Properties predicted by machine learning for possibly hypothetical materials (not first-principles results)

Calculations on a (131) slab of monoclinic Sr5NiSe6 (C2/m, #12) (from the bulk band edges) with ML-HSE06 yield an ionization potential of 4.93 eV. With ML-r²SCAN, we obtain for glassy Si0.83Sr0.17O1.83 (remark: a learned potential made the glass) an energy of formation (E_form) of -2.99 eV atom⁻¹. With ML-r²SCAN, we obtain for rhombohedral Zr10Sc5Ge6Bi2Sb4 (R-3m, #166) a shear elastic modulus of 59 GPa. With ML-r2SCAN+rVV10, we obtain for glassy Ta0.82Ti0.18O2.41 (remark: a learned potential made the glass) a density of 7.01 g/cc. With ML-HSE06+D3, we obtain for monoclinic Ba3Ga2Te6 (C2/c, #15) an estimated bandgap energy of 1.88 eV. With ML-HSE06, we obtain for SrGaSiF (P3m1) an ε_inf of 9.8. Calculations on a (01-15) slab of rhombohedral Y3S2 (R-3m, #166) with ML-r²SCAN yield an electron work function of 2.77 eV. Calculations on amorphous Zn55Sn35In10 oxide with ML-r2SCAN+rVV10 (remark: a learned potential made the glass) yield a Young's modulus of 111 GPa. With ML-HSE06, we obtain for hexagonal Fr2VAmCl6 (P6_3/mcm, #193) an estimated bandgap energy of 2.14 eV. With ML-r²SCAN, we obtain for glassy SiYTaOxNy (Si:Y:Ta = 57:35:8, O:N = 80:20) (remark: a learned potential made the glass) a static k value of 11.1. With ML-r2SCAN+rVV10 with HSE06 band edges, we obtain for the ZnSe(110)/AlN(11-20) interface a valence band discontinuity ΔEv (positive if higher in ZnSe) of 1.32 eV. With ML-r²SCAN, we obtain for a dilute Ge solute in Nb (Im-3m) a solution enthalpy referenced to the pure solute element of -1.02 eV.